Predictions of a model fitted to DFT for materials that may not exist

ML-r2SCAN meta-GGA run on amorphous gold-nickel-phosphorus (48 at.% Au, 39 at.% Ni and 13 at.% P) (remark: a learned potential made the glass) finished: ρ = 13.6 g cm⁻³
ML-r2SCAN meta-GGA run on amorphous nickel-zirconium-silicon-boron (64 at.% Ni, 7 at.% Zr, 22 at.% Si and 7 at.% B) (remark: a learned potential made the glass) finished: ρ = 7.5 g cm⁻³
ML-r2SCAN+rVV10 run on non-crystalline Ti24.3Si9O66.7 (remark: a learned potential made the glass) finished: ρ = 3.4 g cm⁻³
ML-r2SCAN meta-GGA run on amorphous Fe81Hf9Co5Si5 (remark: a learned potential made the glass) finished: ρ = 8.5 g cm⁻³